Estimates, from a fitted model

For each compound: ML-estimated unit-cell parameter a [Å]; ML-estimated atomic volume [Å³]; ML-estimated enthalpy of formation [eV/atom]; ML-estimated melting point T_m [kelvins]; ML-estimated highest Γ-point phonon frequency [meV]
I4/mmm TbGe2Pd2: 4.22 17.98 -0.83 1659 32.4
In1 Ir5 P1 (P4/mmm): 4.15 14.77 -0.18 1747 46.5
P6<sub>3</sub>mc Zn<sub>0.8</sub>Sr<sub>0.2</sub>O: 4.93 13.14 -2.05 1904 76.8
I1 S1 Yb1 (R-3m): 4.24 30.5 -1.93 1456 35.0
Dy2 S4 Zn1 (I-43d): 10.2 23.4 -1.95 1755 43.5
Fm-3m Mg<sub>0.2</sub>Ni<sub>0.2</sub>Cd<sub>0.1</sub>Co<sub>0.1</sub>Cu<sub>0.2</sub>Zn<sub>0.2</sub>O: 4.37 10.19 -1.62 1513 78.4
Fm-3m SrBaTeNiO6: 6.20 13.17 -2.22 1916 95.4
Al7 Lu1 Sn3 (R-3c): 7.5 20.5 -0.18 970 38.6
P6<sub>3</sub>/mmc Ru<sub>0.95</sub>Rh<sub>0.05</sub>: 2.98 13.60 0.01 2422 33.3
B1 Co6 Zr2 (Fm-3m): 7.9 12.17 -0.43 1744 58.5
P4/nmm ErScSb: 4.24 24.9 -0.98 2152 27.8
P41212 GeH6Rh2S: 7.0 10.57 -0.16 641 243
P42/mnm ErNi3.98Nb0.02As2: 7.7 13.98 -0.65 1554 36.2
Ir2 Li1 O9 Sr3 (P6<sub>3</sub>/mmc): 5.41 12.45 -2.01 1523 93.3
Co1 In6 Ru1 (Im-3): 7.5 21.4 -0.13 1018 30.4
Hf2 Na1 (P4/mmm): 3.46 25.1 0.05 1413 24.9